# Properties predicted by machine learning for materials that may not exist (not calculations)

[ML-r2SCAN+rVV10 with HSE06 band edges] P6_3/mmc Mo2GaC(0001)/Fm-3m CaF2(111) interface (remark: this method failed a lab check): electron barrier = 2.99 eV
[ML-HSE06 + SOC] In0.0625Al0.875Ga0.0625Sb/InP0.5625Sb0.4375 grown on InAs(001) (remark: this method failed a lab check): hole barrier from the first layer into the second = 0.07 eV